ML-r2SCAN meta-GGA predicts that tetragonal In3Ni5 (space group P4/ncc, no. 130) has a reflectivity (633 nm) of 57.2 %.
ML-r2SCAN meta-GGA predicts that monoclinic AuY2Si (space group P2_1/m, no. 11) has a reflectivity (633 nm) of 49.7 %.
ML-r2SCAN meta-GGA gives orthorhombic AuPt2AgZn16V (space group Pbam, no. 55) a reflectivity (633 nm) of 66.8 %.
ML-r2SCAN meta-GGA gives tetragonal Y2P4ZnSi3 (space group P-4m2, no. 115) a reflectivity (633 nm) of 49.0 %.
ML-r2SCAN meta-GGA gives ScCo2RuB (space group Cm) a reflectivity (633 nm) of 55.5 %.
ML-r2SCAN meta-GGA gives hexagonal BeDyGe (space group P-6m2, no. 187) a reflectivity (633 nm) of 45.2 %.
ML-r2SCAN meta-GGA predicts that monoclinic Co4Ga7Nb3Zr2 (space group P2_1/m, no. 11) has a reflectivity (633 nm) of 53.8 %.
ML-r2SCAN meta-GGA predicts that Y3MgZn4 (space group P-1) has a reflectivity (633 nm) of 55.8 %.